Output of a DFT surrogate for real and hypothetical materials (not first-principles results)

Compound, Space group, Theory, Remark, Result
amorphous As₀.₁₈Sb₀.₃₃Te₀.₄₉, -, ML-r²SCAN with HSE06's shift, a learned potential made the glass; this method failed a lab check, predicted Tauc band gap 0.60 eV
CaWO₄(112)–Au(001) interface, -, ML-r²SCAN+rVV10, this method failed a lab check, work of interfacial separation per unit area 0.52 J/m²
"MgI₂(0001) [P3̄m1]/AlP(110) [F4̄3m] junction, fit 3", -, ML-r²SCAN+rVV10, this method failed a lab check, interface separation energy 0.18 J/m²
NdO₄Tl₂Y, "Cmcm, #63", "ML-r²SCAN, quasi-harmonic to first order", -, average linear CTE at room temperature (r2SCAN) 9.9 ppm/°C